Machine-learning estimates, not calculations

{"formula": "film of tetragonal K2PdCl4(001) on cubic InP(110)", "xc": "estimated r²SCAN+rVV10", "work of interfacial separation [J/m2]": 0.22}
{"formula": "Be(0001) on a Ti-terminated Ti2AlN(0001) substrate", "xc": "estimated r²SCAN+rVV10", "remark": "this method has passed no lab check, and failed one on pairs that react", "work of separation (WoS) [J/m2]": 4.61}
{"formula": "film of orthorhombic V3B4(001) on tetragonal CuBSe2(103)", "xc": "estimated r²SCAN+rVV10", "remark": "this method failed a lab check: work of separation", "work of interfacial separation [J/m2]": 2.37}
{"formula": "film of cubic CoSi(100) on tetragonal TaRu(110)", "xc": "estimated r²SCAN+rVV10", "work of interfacial separation [J/m2]": 4.54}
{"formula": "film of cubic ZrCoBi(100) on cubic MgRh2O4(100)", "xc": "estimated r²SCAN+rVV10", "work of interfacial separation [J/m2]": 3.86}
{"formula": "film of cubic ScNi2(100) on tetragonal MoSi2(001)", "xc": "estimated r²SCAN+rVV10", "work of interfacial separation [J/m2]": 3.85}
{"formula": "Fm-3m Pt(110) on Cmcm DyCl3(010)", "xc": "estimated r²SCAN+rVV10", "remark": "this method failed a lab check: work of separation", "work of interfacial separation [J/m2]": 0.8}
{"formula": "film of cubic YAg(111) on tetragonal ZrS(001)", "xc": "estimated r²SCAN+rVV10", "work of interfacial separation [J/m2]": 1.23}
{"formula": "film of rhombohedral Al2O3(01-12) on cubic Ar(110)", "xc": "estimated r²SCAN+rVV10", "work of interfacial separation [J/m2]": 0.16}
{"formula": "film of hexagonal MoC(10-11) on orthorhombic K2SO4(001)", "xc": "estimated r²SCAN+rVV10", "remark": "this method failed a lab check: work of separation", "work of interfacial separation [J/m2]": 0.71}
{"formula": "film of tetragonal In(101) on cubic Co2MnSi(110)", "xc": "estimated r²SCAN+rVV10", "work of interfacial separation [J/m2]": 2.16}
{"formula": "film of tetragonal TiAl(001) on tetragonal BiOF(001)", "xc": "estimated r²SCAN+rVV10", "remark": "this method failed a lab check: work of separation", "work of interfacial separation [J/m2]": 2.46}
{"formula": "film of cubic ScPt(110) on orthorhombic K2PtS2(001)", "xc": "estimated r²SCAN+rVV10", "remark": "this method failed a lab check: work of separation", "work of interfacial separation [J/m2]": 0.36}
{"formula": "film of cubic ErMg(110) on orthorhombic YGe3(010)", "xc": "estimated r²SCAN+rVV10", "work of interfacial separation [J/m2]": 2.79}
{"formula": "film of hexagonal C(0001) on hexagonal AlB2(10-11)", "xc": "estimated r²SCAN+rVV10", "work of interfacial separation [J/m2]": 0.38}
{"formula": "film of hexagonal Ho(10-10) on hexagonal PtSn(10-10)", "xc": "estimated r²SCAN+rVV10", "work of interfacial separation [J/m2]": 3.15}
{"formula": "film of tetragonal IrO2(100) on hexagonal BeO(10-10)", "xc": "estimated r²SCAN+rVV10", "remark": "this method failed a lab check: work of separation", "work of interfacial separation [J/m2]": 1.99}
{"formula": "P63/mmc V2AlC(0001) on Fm-3m HoN(100)", "xc": "estimated r²SCAN+rVV10", "remark": "this method failed a lab check: work of separation", "work of interfacial separation [J/m2]": 3.15}
{"formula": "Au(111) on a SrF2(110) substrate", "xc": "estimated r²SCAN+rVV10", "remark": "this method failed a lab check: a work of adhesion's change between two substrates", "work of separation (WoS) [J/m2]": 0.43}
{"formula": "film of orthorhombic Ti3B4(001) on orthorhombic ZrPtGe(001)", "xc": "estimated r²SCAN+rVV10", "work of interfacial separation [J/m2]": 3.54}
{"formula": "film of cubic Th(100) on tetragonal Cr5B3(001)", "xc": "estimated r²SCAN+rVV10", "work of interfacial separation [J/m2]": 3.64}
{"formula": "film of trigonal PdTe2(0001) on hexagonal Na3Sb(0001)", "xc": "estimated r²SCAN+rVV10", "remark": "this method failed a lab check: work of separation", "work of interfacial separation [J/m2]": 0.57}
{"formula": "film of cubic Mg3NF3(100) on tetragonal BaTiO3(100)", "xc": "estimated r²SCAN+rVV10", "work of interfacial separation [J/m2]": 2.9}
{"formula": "R-3m KNdS2(10-14) on P63mc BeO(10-10)", "xc": "estimated r²SCAN+rVV10", "work of interfacial separation [J/m2]": 0.78}